crystal	space group	method	E_form [eV atom⁻¹]
YSc(BH4)6	R32	ML-r2SCANh	-0.3